Approximate values from a learned model for known or invented materials:

With ML-r²SCAN, we obtain for Sr14La7TaSnBi8O48 (P-1) a high-frequency dielectric constant ε_∞ (r2SCAN) of 4.55.
With ML-HSE06, we obtain for Be2Cd3Sb4Se11 (Amm2) a high-frequency relative permittivity of 9.0.
Calculations on Al2CrV3O12 (C2/m) with ML-PBEsol+U yield a high-frequency relative permittivity of 6.45.
With ML-HSE06, we obtain for KCl5 (Cm) a high-frequency relative permittivity of 3.03.
With ML-r2SCAN+rVV10 and HSE06, we obtain for RbGdS2 (R-3m) a high-frequency relative permittivity of 4.44.
Calculations on Ba3SnS5 (Pnma) with ML-HSE06 yield a high-frequency relative permittivity of 4.84.
With ML-r²SCAN, we obtain for Te2CO4F6 (P212121) a high-frequency relative permittivity of 2.68.
Calculations on KI3 (Pnma) with ML-r2SCAN and r2SCAN+rVV10 yield a high-frequency relative permittivity of 4.57.
Calculations on K7Al3H12F4 (P-421c) with ML-HSE06 yield a high-frequency relative permittivity of 2.46.
Calculations on SrCa2CoF8 (P2/m) with ML-r2SCAN+U and HSE06 yield a high-frequency relative permittivity of 2.21.
With ML-r²SCAN, we obtain for VSbO5 (Cc) a high-frequency relative permittivity of 4.23.
Calculations on Bi2S3 (Immm) with ML-r2SCAN and PBEsol yield a high-frequency relative permittivity of 15.2.
With ML-r2SCANh, we obtain for AcNaO4 (P21/c) a high-frequency relative permittivity of 3.00.
Calculations on K3Co(BO3)2 (Cc) with ML-r2SCAN0 yield a high-frequency relative permittivity of 2.64.
With ML-r²SCAN, we obtain for Ba7Sm2Er7I7O17 (R-3m) a high-frequency relative permittivity of 4.14.
With ML-r²SCAN, we obtain for MgAl2GeN4 (Pc) a high-frequency dielectric constant ε_∞ (r2SCAN) of 4.41.
With ML-r2SCAN and r2SCAN+rVV10, we obtain for Rb3SbTe4 (R3c) a high-frequency relative permittivity of 5.29.
Calculations on KNO2 (P3121) with ML-HSE06 yield a high-frequency relative permittivity of 2.15.
With ML-HSE06, we obtain for BiYO3 (Pna21) a high-frequency relative permittivity of 4.55.
With ML-r2SCAN and r2SCAN+rVV10, we obtain for LiSi2Ag3Te4S2 (Cmc21) a high-frequency relative permittivity of 7.79.
With ML-HSE06, on the structure from r2SCAN, we obtain for CaGd2O4 (Pnma) a high-frequency dielectric constant (HSE06) of 3.86.
Calculations on RhSF (C2/m) with ML-r2SCAN and r2SCAN+rVV10 yield a high-frequency relative permittivity of 7.86.
Calculations on K3Ce(PO4)2 (P-1) with ML-r2SCAN+U and HSE06 yield a high-frequency relative permittivity of 2.60.
With ML-HSE06, we obtain for Li8NbO6 (P-1) a high-frequency relative permittivity of 3.28.
With ML-HSE06, we obtain for Mn2ScCr3O8 (P-1) a high-frequency relative permittivity of 4.47.
With ML-r²SCAN, we obtain for Cs4CdAs14 (P21/c) a high-frequency relative permittivity of 5.90.
With ML-r²SCAN, we obtain for Cs2MgCl4 (I4/mmm) a high-frequency dielectric constant ε_∞ (r2SCAN) of 2.64.
Calculations on La2ZnIn2S5 (Cm) with ML-r²SCAN yield a high-frequency dielectric constant ε_∞ (r2SCAN) of 7.88.
Calculations on CdPt3O7 (R-3) with ML-r²SCAN yield a high-frequency dielectric constant ε_∞ (r2SCAN) of 6.53.
With ML-r²SCAN, we obtain for Ca3TeS2 (Cc) a high-frequency dielectric constant ε_∞ (r2SCAN) of 3.86.
Calculations on Y2V5Fe3O20 (P21/c) with ML-r²SCAN yield a high-frequency relative permittivity of 4.65.
Calculations on LaGa3O6 (C2/c) with ML-r²SCAN yield a high-frequency relative permittivity of 3.63.